Estimated by a model fitted to DFT

Within estimated r2SCAN+rVV10, a trigonal SiTe2 (0001)/cubic Si (111) junction (remark: this method failed a lab check: work of separation) is found to have an ideal work of separation of 1.65 J/m^2.